Approximate values from a learned model (not first-principles results):

[ML-r2SCAN meta-GGA] MgRuMoO6 (P42nm): hole effective mass = 3.5 m₀
[ML-r2SCAN meta-GGA] Zr2CoAu (Amm2): ħω_p = 2.53 eV
[ML-HSEsol] Fr2CuTaS4 (Fddd) (remark: without LO-TO splitting): highest phonon wavenumber at q = 0 (without LO–TO splitting) = 444 cm-1
[ML-r2SCAN meta-GGA] ZnTe (001) covered by LuB2: specific interface energy γi = 0.80 J/m2
[ML-r2SCAN+D4] Ag3MnSe4 (I-42m): rigidity modulus = 7.2 GPa
[ML-r2SCAN meta-GGA] RuGe14Rh (Amm2): ħω_p = 2.65 eV
[ML-r2SCAN meta-GGA] Zr7Al15VFeNi3 (201) surface (Cm): surface formation energy = 1.88 J/m2
[ML-r2SCAN+rVV10] CuZrIr6·4H2O (P21/c), neutral copper vacancy (V_Cu), Cu-rich: ΔEf = 0.32 eV
[ML-r2SCAN+rVV10] LaAsS3 (P21/c): mean κ_lat at room temperature with no phonon–isotope scattering (r2SCAN phonon BTE) = 1.62 W m-1 K-1
[ML-r2SCAN meta-GGA] ZnSc5Se4 (I4/m): resistivity ρ at 300 K = 44.9 μΩ·cm
[ML-r2SCAN with HSE06 band edges] SiGe (110) covered by PdGa5 (remark: this method failed a lab check): n-type barrier height = 0.89 eV
[ML-r2SCAN+rVV10] K2Mg2O3 (P42/nnm): rigidity modulus = 34.5 GPa